| Formula | Space group | Functional | Estimated band gap Eg [eV] |
|---|---|---|---|
| Pt3Zn4Mn3Ca2O18 | No. 12 | ML-DFT-HSE06 | 2.43 |
| PtCoMg4La2 | No. 38 | ML-DFT-HSE06 | 0.00 |
| GaPbTeO6 | No. 163 | ML-DFT-HSE06 | 0.00 |
| InSbO4 | I41md | ML-DFT-HSE06 | 2.22 |
| Ta2CaZn3O9 | No. 164 | ML-DFT-HSE06 | 4.62 |
| AuULiSrS4 | No. 10 | ML-DFT-HSE06 | 1.69 |
| C10H10N4O3 | No. 141 | ML-DFT-HSE06 | 3.75 |
| Ir14Ag6Ga3Mg8 | No. 164 | ML-DFT-HSE06 | 0.00 |
| Be2BaSb2 | No. 164 | ML-DFT-HSE06 | 0.38 |
| Zn3V2Ca10N12 | No. 38 | ML-DFT-HSE06 | 2.43 |
| GaNaSe2 | No. 230 | ML-G0W0 with spin-orbit coupling | 2.92 |
| Mg3Te2S | Cc | ML-DFT-HSE06 | 3.29 |
| Au4Zn2MnSc2O12 | No. 2 | ML-DFT-HSE06 | 2.02 |
| copper nickel tin selenide | No. 1 | ML-DFT-HSE06 | 0.69 |
| Mg7CaLi8P8 | No. 128 | ML-G0W0 with spin-orbit coupling | 2.51 |
| BeSi2Sb2 | No. 1 | ML-DFT-HSE06 | 0.76 |